Output of a DFT surrogate for real and hypothetical materials (not calculations)

compound & symmetry & case & method & remark & result \\
\hline
CsCuScCl6 & Imm2 & - & ML-HSE06 hybrid DFT & - & predicted electronic band gap 2.66 eV \\
Ba$_4$OBr$_6$ & Amm2 & - & ML-r2SCAN and r2SCAN+rVV10 & - & ε$_∞$ 3.22 \\
glassy niobium-germanium-selenium (18 at.% Nb, 62 at.% Ge and 20 at.% Se) & - & - & ML-r2SCAN with HSE06's shift & a learned potential made the glass; this method failed a lab check & predicted Tauc gap energy E$_T$ 1.01 eV \\
indium & I4/mmm & dilute solid solution of nickel & ML-r2SCAN meta-GGA & - & ΔH$_{sol}$ (elemental solute reference) 0.95 eV \\
radium oxide (RaO$_2$) & I4/mmm & (110) surface, from the bulk band edges & ML-HSE06 hybrid DFT & - & VBM depth below vacuum 4.16 eV \\
glassy La$_{24.6}$W$_{10.6}$B$_{7.2}$O$_{13.8}$N$_{43.8}$ & - & - & ML-r2SCAN+rVV10 & a learned potential made the glass & per-atom formation energy -1.89 eV atom⁻¹ \\
a-SiO$_2$/crystalline Os interface & - & - & ML-r2SCAN meta-GGA & a learned potential made the glass; this method failed a lab check & effective work function (EWF) 4.81 eV \\
ruthenium copper phosphide (RuCuP) & Pmn2$_1$ & - & ML-r2SCAN meta-GGA & - & modulus of elasticity in shear 68 GPa \\
amorphous Pt56Ta33Al11 oxide & - & - & ML-r2SCAN with HSE06's shift & a learned potential made the glass; this method failed a lab check & predicted Tauc gap energy E$_T$ 3.94 eV \\
amorphous Ga11Sb8Se50S31 & - & - & ML-r2SCAN+D3 & a learned potential made the glass & predicted band gap excluding tail states 1.26 eV \\
rhenium osmium silicide (Re$_2$OsSi$_3$) & P3 & neutral osmium vacancy, Os-rich limit & ML-r2SCAN meta-GGA & - & E$_{form}$ 1.52 eV \\
calcium lanthanum aluminum silicide (CaLa$_2$AlSi) & P4/mmm & - & ML-r2SCAN meta-GGA & - & modulus of elasticity in shear 26.5 GPa \\